Values estimated by a neural network for real and hypothetical materials (not first-principles results):

intermetallic W₂Au₂In [R-3c, rhombohedral] was studied in ML-r²SCAN, where its formation energy equals 0.15 eV/atom.

Rb₁₂Ba₃Li₂Bi₂Sb₆ [P1, triclinic] was studied in ML-r²SCAN+rVV10, where its CBM effective mass equals 0.59 m0.